# ML estimates for known or invented materials

Within ML-r²SCAN, LiY3GeS7 (P63) is found to have a transverse sound speed of 2.95 km/s.

TcHf6O2 (P-31m) was studied in ML-r²SCAN, where its transverse sound speed equals 2.48 km/s.

Within ML-r²SCAN, AuTiY (C2/m) is found to have a transverse sound speed of 2.08 km/s.

Within ML-r²SCAN, Zn2Sc4Sn (Cmmm) is found to have a transverse sound speed of 2.94 km/s.